Surrogate-model predictions

Crystal	Method	Work of separation [J/m²]
HfB2(11-20) on top of Mo3Ga(100)	ML-estimated r2SCAN+rVV10	4.12